A fitted model's guesses for real and hypothetical materials (not first-principles results):

Al₂₈Mg₁₅.₁O₅₇ glass | ML-r2SCAN with HSE06's shift (remark: a learned potential made the glass; this method failed a lab check) | refractive index at 633 nm: 1.661
IGTO glass (Ga:Sn:In = 47:32:21) | ML-r2SCAN with HSE06's shift (remark: a learned potential made the glass; this method failed a lab check) | refractive index at 633 nm: 2.010
Ta₂₀.₄Hf₉.₆O₇₀.₁ glass | ML-r2SCAN with HSE06's shift (remark: a learned potential made the glass; this method failed a lab check) | refractive index at 633 nm: 2.096
Ta₁₄.₁Ge₁₂.₁Al₅.₈O₆₈.₁ glass | ML-r2SCAN with HSE06's shift (remark: a learned potential made the glass; this method failed a lab check) | refractive index at 633 nm: 1.856
Sn₁₈.₅Zr₁₀.₈Si₂.₄Ga₂O₆₆.₃ glass | ML-r2SCAN with HSE06's shift (remark: a learned potential made the glass; this method failed a lab check) | refractive index at 633 nm: 2.040
Sn₁₈.₂In₁₀.₉B₇.₃O₆₃.₆ glass | ML-r2SCAN with HSE06's shift (remark: a learned potential made the glass; this method failed a lab check) | refractive index at 633 nm: 1.997
La₁₂.₄Hf₁₁.₇Sn₁₁.₃O₆₄.₆ glass | ML-r2SCAN with HSE06's shift (remark: a learned potential made the glass; this method failed a lab check) | refractive index at 633 nm: 2.042
Nb₃₄.₇O₂₂.₂N₄₃.₁ glass | ML-r2SCAN with HSE06's shift (remark: a learned potential made the glass; this method failed a lab check) | refractive index at 633 nm: 2.74
Zr₁₄.₉La₁₃.₁Hf₇.₅O₆₄.₅ glass | ML-r2SCAN with HSE06's shift (remark: a learned potential made the glass; this method failed a lab check) | refractive index at 633 nm: 2.109
Zr₁₉.₆Al₅.₈Ge₅.₈Si₃.₁O₆₅.₇ glass | ML-r2SCAN with HSE06's shift (remark: a learned potential made the glass; this method failed a lab check) | refractive index at 633 nm: 1.980
Si₂₅.₅Zn₅.₄Al₅O₆₄ glass | ML-r2SCAN with HSE06's shift (remark: a learned potential made the glass; this method failed a lab check) | refractive index at 633 nm: 1.524
Al₃₂.₁Hf₃.₄Nb₂.₇O₆₁.₈ glass | ML-r2SCAN with HSE06's shift (remark: a learned potential made the glass; this method failed a lab check) | refractive index at 633 nm: 1.787
Si₁₆.₂Ge₁₁.₉Hf₇.₉O₄₇.₃N₁₆.₆ glass | ML-r2SCAN with HSE06's shift (remark: a learned potential made the glass; this method failed a lab check) | refractive index at 633 nm: 1.838
Ta₁₄.₅Hf₈Si₆.₂Zr₂.₂O₆₉.₁ glass | ML-r2SCAN with HSE06's shift (remark: a learned potential made the glass; this method failed a lab check) | refractive index at 633 nm: 1.967
Si₁₈.₅Na₁₀P₈.₅O₆₃.₁ glass | ML-r2SCAN with HSE06's shift (remark: a learned potential made the glass; this method failed a lab check) | refractive index at 633 nm: 1.477
amorphous Te69Al22Fe9 oxide | ML-r2SCAN with HSE06's shift (remark: a learned potential made the glass; this method failed a lab check) | refractive index at 633 nm: 2.044
amorphous Si66Mo28B6 oxide | ML-r2SCAN with HSE06's shift (remark: a learned potential made the glass; this method failed a lab check) | refractive index at 633 nm: 1.630
Zr₂₁La₁₃.₁Hf₁.₄O₆₄.₅ glass | ML-r2SCAN with HSE06's shift (remark: a learned potential made the glass; this method failed a lab check) | refractive index at 633 nm: 2.126
Al₁₆.₈P₁₄.₂K₅.₅O₆₃.₅ glass | ML-r2SCAN with HSE06's shift (remark: a learned potential made the glass; this method failed a lab check) | refractive index at 633 nm: 1.504
chromium-tellurium glass (53 at.% Cr and 47 at.% Te, ρ = 2.564 g/cm³) | ML-r2SCAN with HSE06's shift (remark: a learned potential made the glass; this method failed a lab check) | refractive index at 633 nm: 2.67
amorphous Si80Zr12Co8 oxynitride with 65% N | ML-r2SCAN with HSE06's shift (remark: a learned potential made the glass; this method failed a lab check) | refractive index at 633 nm: 1.999
Ba₁₇.₆Al₁₆.₈Hf₇.₆O₅₈ glass | ML-r2SCAN with HSE06's shift (remark: a learned potential made the glass; this method failed a lab check) | refractive index at 633 nm: 1.796
B₂₅.₆Ta₆.₂Ge₄.₈O₆₃.₄ glass | ML-r2SCAN with HSE06's shift (remark: a learned potential made the glass; this method failed a lab check) | refractive index at 633 nm: 1.641
amorphous Si93Te7 oxynitride with 52% N | ML-r2SCAN with HSE06's shift (remark: a learned potential made the glass; this method failed a lab check) | refractive index at 633 nm: 1.838
amorphous Te72W28 oxide | ML-r2SCAN with HSE06's shift (remark: a learned potential made the glass; this method failed a lab check) | refractive index at 633 nm: 2.169
La₂₉.₈Pb₁₂.₈O₅₇.₄ glass | ML-r2SCAN with HSE06's shift (remark: a learned potential made the glass; this method failed a lab check) | refractive index at 633 nm: 2.212
amorphous Al55Si26B19 oxynitride with 5% N | ML-r2SCAN with HSE06's shift (remark: a learned potential made the glass; this method failed a lab check) | refractive index at 633 nm: 1.604
Al₂₀.₇Hf₁₃.₉Y₅.₂O₄₆.₉N₁₃.₂ glass | ML-r2SCAN with HSE06's shift (remark: a learned potential made the glass; this method failed a lab check) | refractive index at 633 nm: 2.011
(Zn₀.₇₇Mg₀.₂₃)O glass | ML-r2SCAN with HSE06's shift (remark: a learned potential made the glass; this method failed a lab check) | refractive index at 633 nm: 1.981
amorphous Ga52Hf26Al22 oxide | ML-r2SCAN with HSE06's shift (remark: a learned potential made the glass; this method failed a lab check) | refractive index at 633 nm: 1.894
Y₃₆.₅Hf₁.₆Ta₁.₂O₆₀.₈ glass | ML-r2SCAN with HSE06's shift (remark: a learned potential made the glass; this method failed a lab check) | refractive index at 633 nm: 1.996
Si₂₄.₂₁Hf₇.₉₆Nb₁O₆₆.₈₃ glass | ML-r2SCAN with HSE06's shift (remark: a learned potential made the glass; this method failed a lab check) | refractive index at 633 nm: 1.608